Mg solute in Mo at 600 K | ML-r2SCAN | ΔG_seg (bulk → GB) -0.52 eV
Pb in Ru at 700 K | ML-r2SCAN | ΔG_seg (bulk → GB) -1.00 eV
Br in Ru at 400 K | ML-r2SCAN | ΔG_seg (bulk → GB) -1.63 eV
Ti solute in Ir at 650 K | ML-r2SCAN | ΔG_seg (bulk → GB) -0.21 eV
B in Ni at 600 K | ML-r2SCAN | ΔG_seg (bulk → GB) -1.62 eV
Ga solute in Rh at 750 K | ML-r2SCAN | ΔG_seg (bulk → GB) -0.32 eV
Bi in Ni at 750 K | ML-r2SCAN | ΔG_seg (bulk → GB) -1.14 eV
H solute in Ru at 900 K | ML-r2SCAN | ΔG_seg (bulk → GB) -0.48 eV